# Surrogate-model predictions (not calculations)

Co4PdAl [Cmmm] by ML-DFT-r2SCAN => elastic constant C13 145 GPa
Y2Pd12As7 [P4/mmm] by ML-DFT-r2SCAN => ρ × λ (worst axis) 30.8 ×10⁻¹⁶ Ω m²
NbS2O8Cl [#164] by ML-DFT-r2SCAN => predicted band gap in the presence of spin-orbit coupling 2.47 eV
Zn2Ti [#69] by ML-DFT-r2SCAN => reflectivity at 633 nm 53.5 %
V5Cr4FeP2O24 [P1] by ML-r2SCAN+U => splitting between the top valence band and the next same-spin band 0.095 eV
ReLi2Rb3O6 [#12] by ML-r2SCAN+SOC => valence-band spin splitting Δv 0.00 meV
Co2FeAl (100) deposited on hexagonal MoS2 (0001), coincidence cell 2 by ML-r2SCAN+rVV10 => interfacial dipole shift -0.69 eV
Rh2CaZnSi2 [#99] by ML-DFT-r2SCAN => interband ε2 averaged over 800–2500 nm 20.5